- potassium nonahydridorhenate(VII) [P-62m]: ML-r²SCAN predicted band gap 5.60 eV
- AsNO3 [I4122]: ML-r2SCAN+rVV10 compression modulus 16.2 GPa
- In0.625Ga0.375Sb/In0.75Ga0.25As on InAs(001): ML-HSE06 + SOC (remark: this method failed a lab check) VBM of In0.625Ga0.375Sb relative to In0.75Ga0.25As 0.74 eV
- cobalt [P63/mmc], single silicon impurity atom: ML-r²SCAN solution enthalpy referenced to the pure solute element -1.01 eV